Estimates for ideal, clean interfaces

According to ML-estimated r2SCAN+rVV10, a hexagonal Zr (0001)/cubic ScAl3 (111) stack has a work of interfacial separation of 3.15 J m-2.
At the ML-estimated r2SCAN+rVV10 level, a hexagonal Os (0001)/tetragonal Pt2Si (101) stack shows a work of interfacial separation of 3.52 J m-2.
According to ML-estimated r2SCAN+rVV10, P42/mnm Ti2N(110) on P-3m1 HfS2(0001) (remark: this method failed a lab check: work of separation) has a work of interfacial separation of 2.41 J m-2.
According to ML-estimated r2SCAN+rVV10, a cubic VIr3 (111)/rhombohedral Ba3P2O8 (0001) stack (remark: this method failed a lab check: work of separation) has a work of interfacial separation of 0.7 J m-2.
According to ML-estimated r2SCAN+rVV10, P-3m1 Ta2C(01-11) on Pm-3m YPd3(110) has a work of interfacial separation of 3.43 J m-2.
According to ML-estimated r2SCAN+rVV10, a cubic Ni3Ge (111)/orthorhombic SnS (100) stack (remark: this method failed a lab check: work of separation) has a work of interfacial separation of 1.28 J m-2.
According to ML-estimated r2SCAN+rVV10, a hexagonal Mg (10-10)/hexagonal BeO (0001)A stack (remark: this method failed a lab check: work of separation) has a work of interfacial separation of 1.56 J m-2.
According to ML-estimated r2SCAN+rVV10, a monoclinic Nb6C5 (11-1)/tetragonal CoPt (001) stack has a work of interfacial separation of 3.97 J m-2.